Note: every value here is a machine-learned estimate of the named method's result; none was calculated or measured. Some random noise has been added.

ML-predicted r2SCAN predicts the relaxed separation work (lower of the values for leaving the impurity on the film or on the substrate) for the Sb(0001)/SrF2(111) (fluorite structure) stack with 1.12 ML of H between the layers (remark: not checked against measurements) to be 0.0 J/m².
The short answer is that the ML-predicted r2SCAN work of separation after relaxation for a film of Au(111) on A-type sesquioxide-type La2O3(0001) with F impurities at 1.1e15 cm⁻² at the interface (remark: not checked against measurements) is 0.03 J/m².
Method: ML-predicted r2SCAN; property: work of adhesion (energy per area to part the interface into relaxed surfaces, leaving the impurity where the energy is lower); structure: the W(110)/MoN(10-11) (δ-MoN structure) stack with 12.8 atoms of N per square nanometre between the layers (remark: not checked against measurements); value: 1.93 J/m2.
The ML-predicted r2SCAN+rVV10 data give the work of separation (relaxed separated slabs minus the joined interface, per unit area, with the impurity on its preferred side) for an interface holding 6.4e14 Cl atoms per square centimetre between TiN(001) and TiB(210) (FeB structure) (remark: this method has passed no lab check, and failed one on pairs that react) as 0.8 J/m².
Result for a film of TiN(001) on Mo5Si3(101) (W5Si3 structure) with 0.55 ML of Cl at the interface (remark: this method has passed no lab check, and failed one on pairs that react), ML-predicted r2SCAN+rVV10 level, relaxed separation work: about 1.89 J/m².
The predicted relaxed work of separation for the In(101)/rock salt-type TaN(110) interface with Al at a dose of 2.8e14 cm^-2 (remark: this method has passed no lab check, and failed one on pairs that react), using ML-predicted r2SCAN+rVV10, is about 1.81 J/m2.
With ML-predicted r2SCAN, the work of adhesion (energy per area to part the interface into relaxed surfaces, leaving the impurity where the energy is lower) for NiAl(110) deposited over 10.2 Cl atoms per square nanometre on CoSi2(111) (fluorite structure) (remark: not checked against measurements) is about 0.30 J/m2.
Next is a layer of TiAl(101) on a substrate of orthorhombic perovskite-type CaZrO3(001) with 4.3 atoms of Cl per square nanometre sandwiched between them (remark: not checked against measurements), where ML-predicted r2SCAN puts the film-substrate work of separation (including relaxation, with the impurity remaining on the surface where it is more stable) at about 0.2 J/m².
ML-predicted r2SCAN predicts the work of separation (relaxed separated slabs minus the joined interface, per unit area, with the impurity on its preferred side) for an interface holding Si at a dose of 7.0e14 cm^-2 between Cu(111) and Fe2P-type Pd2Si(10-11) (remark: not checked against measurements) to be about 2.1 J/m2.
In this work, the work of separation (relaxed separated slabs minus the joined interface, per unit area, with the impurity on its preferred side) for anti-anatase-type Mo2N(001) covered first with P at 5.5 atoms per nm² and then with CuPd(110) (remark: not checked against measurements) at the ML-predicted r2SCAN level is about 2.30 J/m².
